Learned estimates of DFT results for known or invented materials (not calculations).

Crystal & Space group & Case & Functional & Remark & Result \\
\hline
tetragonal Al3 P2 Sb1 & P-4m2 & at 300 kelvin & ML-r2SCAN+rVV10 & - & four-phonon scattering as a percentage of all scattering of heat-carrying phonons 8.4 \\
monoclinic Ag7 Al3 Pd9 Zn5 Zr1 & Cm & - & ML-DFT (r2SCAN) & probably metallic, and in good metals electrons carry most of the heat & minimum lattice contribution to the thermal conductivity 0.756 W/(m K) \\
tetragonal Co2 O8 Si2 Zn1 & P-4m2 & - & ML-hybrid DFT (HSE06) & - & n_max − n_min 0.069 \\
tetragonal Mg3 Sn1 Sr4 & P4/mmm & - & ML-DFT (r2SCAN) & - & lowest plasmon frequency 9.4 eV \\
tetragonal Mg1 Mn3 Te4 & I-42m & Te interstitial, at the chemical potential limit most favorable to the defect & ML-r2SCAN with HSE06 band edges & further charges may be stable & E_f(q = +1, EF = E_VBM) 1.17 eV \\
NaBaYO3 & Cmcm & - & ML-DFT (r2SCAN) & - & DOS effective mass md* of the conduction band 0.69 m0 \\
bismuth niobium tantalum zinc oxide glass (Bi0.46Nb0.25Ta0.18Zn0.11O1.875) & - & - & ML-r2SCAN+rVV10 & a learned potential made the glass & average cation CN 5.54 \\
tetragonal Ba2 Fe1 O7 Zr2 & P-421m & - & ML-r2SCAN+U and HSE06 & - & ε0 − ε∞ 27.4 \\
HfMnCo2Ni6 & P-1 & - & ML-DFT (r2SCAN) & - & unscreened Drude ħω_p 3.54 eV \\
monoclinic K1 La7 Lu8 O36 W2 & C2/c & - & ML-DFT (r2SCAN) & - & wavenumber of the most intense infrared band 353 cm^-1 \\
monoclinic Cd1 Ge2 Na2 S6 & Cc & - & ML-DFT (r2SCAN) & - & stabilisation energy of the electron polaron 47 meV \\
tetragonal Cu6 La2 P5 & I4/mmm & - & ML-r2SCAN+rVV10 & - & electronic DOS g(EF) 0.340 per eV per atom \\
CaCs2PuF8 & I-4 & - & ML-DFT (r2SCAN) & - & integrated intensity of the strongest infrared absorption band 824 km/mol \\
Nb6Al12Zn3SnBi2 & P-3 & - & ML-DFT (r2SCAN) & - & E_coh with spin-orbit coupling 4.09 eV/atom \\
RbNi2S2 & I4/mmm & - & ML-DFT (r2SCAN) & - & C33 76 GPa \\
tetragonal Br4 Zr1(112) slab & I41/amd & - & ML-r2SCAN+rVV10 & - & estimated surface band gap 2.76 eV \\